Output of a DFT surrogate (not calculations).

When Ca2YMn3Ni12 (100) [P4/mmm] is calculated with ML-r2SCAN+rVV10, the surface energy is 1.85 J/m².

When the (001) surface of InGaO3 [Pnma] (from the bulk band edges) is calculated with ML-HSE06 hybrid DFT, the ionisation energy is 7.58 eV.

We ran ML-r2SCAN meta-GGA on SmCrS<sub>3</sub> [Pnma] and found that its modulus of rigidity (G) is 54 GPa.

We ran ML-r2SCAN with HSE06 band edges on Fe3Si on AlSb(110) (remark: this method failed a lab check) and found that its φ<sub>Bn</sub> is 0.82 eV.